Calculated results with some random noise added

Cd on Ga's site next to In on Ga's site in wurtzite GaN in P63mc was studied in approximate hybrid DFT (HSE06), where its binding energy for p-type limit, E_F = E_v (energy released on pairing) equals -0.28 eV.
Within approximate hybrid DFT (HSE06), a Ta–N defect pair (Ta_Hf–N_O) in ferroelectric orthorhombic HfO2 is found to have a binding energy for neutral pair from neutral constituents (energy released on pairing) of 3.19 eV.